compound & symmetry & case & theory & remark & ionization energy [eV] \\
\hline
Ba$_{3}$Al$_{10}$SiO$_{20}$ & C2/m & (0 1 0) surface plane, from the bulk band edges & ML-DFT-r2SCAN & - & 6.91 \\
ZnTcO$_{3}$ & Pca2$_{1}$ & (2 1 0) surface plane, from the bulk band edges & ML-r²SCAN+U & - & 5.89 \\
InAlTe$_{5}$ & Cmc2$_{1}$ & (0 1 0) surface plane, from the bulk band edges & ML-DFT-HSE06 & - & 5.29 \\
CrSbS$_{4}$ & C2/m & (1 0 0) surface plane, from the bulk band edges & ML-DFT-HSE06 & - & 6.79 \\
Eu$_{4}$OCl$_{6}$ & P6$_{3}$mc & (11$\bar{2}$0) surface plane, from the bulk band edges & ML-DFT-HSE06 & - & 4.40 \\
Sr$_{4}$Sn$_{3}$O$_{10}$ & I4/mmm & (0 0 1) surface plane, from the bulk band edges & ML-DFT-HSE06 & - & 5.43 \\
Y$_{4}$CoGa$_{3}$W$_{4}$O$_{24}$ & P1 & (0 1 1) surface plane, from the bulk band edges & ML-DFT-HSE06 & - & 8.21 \\
Ba$_{2}$Sb$_{2}$Te$_{5}$ & P2$_{1}$/c & (1 0 $\bar{1}$) surface plane, from the bulk band edges & ML-DFT-HSE06 & - & 4.45 \\
Ho$_{2}$HfS$_{5}$ & Pnma & (2 1 1) surface plane, from the bulk band edges & ML-DFT-HSE06 & 4f levels left out & 6.08 \\
Mg5Te3S2 & F-43m & (110) surface, from the bulk band edges & ML-DFT-r2SCAN & - & 5.97 \\
ordered Zn$_{0.4}$Cd$_{0.6}$Te$_{0.2}$S$_{0.8}$ & I$\bar{4}$m2 & (1 0 0) surface plane, from the bulk band edges & ML-r²SCAN+rVV10 & - & 5.43 \\
Rb$_{2}$GaF$_{5}$ & Pnma & (0 0 1) surface plane, from the bulk band edges & ML-r²SCAN+U & - & 6.91 \\
BaAlTaO5 & C2/c & (11-1) surface, from the bulk band edges & ML-r²SCAN+U & - & 5.87 \\
Ba$_{2}$Fe$_{2}$ClO$_{3}$F$_{3}$ & P$\bar{1}$ & (0 1 0) surface plane, from the bulk band edges & ML-r²SCAN+U & - & 6.23 \\
Li$_{6}$Be$_{8}$O$_{11}$ & P$\bar{1}$ & (1 0 0) surface plane, from the bulk band edges & ML-DFT-r2SCAN & - & 5.84 \\
Ba$_{3}$Ni$_{6}$PtO$_{13}$ & Cmcm & (1 1 0) surface plane, from the bulk band edges & ML-r²SCAN+U & - & 4.05 \\
CaCd$_{7}$Te$_{8}$ & F$\bar{4}$3m & (1 1 0) surface plane, from the bulk band edges & ML-DFT-HSE06 & - & 5.85 \\
MnVF$_{6}$ & Fm$\bar{3}$m & (1 0 0) surface plane, from the bulk band edges & ML-r²SCAN+U & - & 7.10 \\
AuSO3 & P-1 & (010) surface, from the bulk band edges & ML-r²SCAN+rVV10 & - & 6.68 \\
Y$_{6}$MoO$_{12}$ & R$\bar{3}$ & (0001) surface plane, from the bulk band edges & ML-DFT-HSE06 & - & 6.99 \\
Al$_{2}$GaAs$_{3}$ & I$\bar{4}$m2 & (1 1 6) surface plane, from the bulk band edges & ML-r²SCAN+rVV10 & - & 5.45 \\
Sr4WN4Cl2 & P21/m & (001) surface, from the bulk band edges & ML-DFT-HSE06 & - & 4.30 \\
Ba$_{7}$Pd(AlO$_{3}$)$_{6}$ & R$\bar{3}$ & (11$\bar{2}$0) surface plane, from the bulk band edges & ML-DFT-r2SCAN & - & 3.76 \\
La$_{2}$Ti$_{3}$O$_{9}$ & P6$_{3}$/m & (0001) surface plane, from the bulk band edges & ML-DFT-HSE06 & - & 5.65 \\